Estimated by a model fitted to DFT

4H-silicon carbide, vacancy-mediated W diffusion on the Si sublattice, singly positive / ML-estimated r²SCAN / migration barrier 5.03 eV
diamond-cubic germanium, nearest-neighbor K<sub>Ge</sub>–Sn<sub>Ge</sub> pair / ML-HSE (remark: shallow levels aren't counted) / ε(0/-) − E<sub>v</sub> 0.34 eV
beta-Ga2O3 [C2/m], O on Ga's site next to interstitial C / surrogate HSE (remark: shallow levels aren't counted) / ε(2+/+) − E<sub>v</sub> 1.62 eV
diamond cubic silicon, nearest-neighbor Ni<sub>Si</sub>–Mn<sub>i</sub> pair / surrogate HSE / E<sub>b</sub> (energy cost of separating the pair) for p-type limit, E<sub>F</sub> = E<sub>v</sub> 0.67 eV
rhombohedral perovskite lanthanum aluminate, nearest-neighbor In<sub>La</sub>–Mo<sub>La</sub> pair / ML-predicted HSE / E<sub>b</sub> (energy cost of separating the pair) for n-type limit, E<sub>F</sub> = E<sub>c</sub> 0.27 eV
GaAs [F-43m], Sr migration by the vacancy mechanism, zinc-blende, on Ga's site, paired with a vacancy of Ga, charge -4 / ML-estimated HSE / migration barrier 2.39 eV
hexagonal lanthanum oxide, nearest-neighbor Te<sub>O</sub>–V<sub>O</sub> pair / ML-estimated HSE / E<sub>b</sub> (energy cost of separating the pair) for Te<sub>O</sub>[0] + V<sub>O</sub>[2+] → (Te<sub>O</sub>–V<sub>O</sub>)[2+] 1.16 eV
monoclinic zirconia, vacancy-mediated C diffusion on the O sublattice, doubly negative / estimated r²SCAN / migration barrier 2.95 eV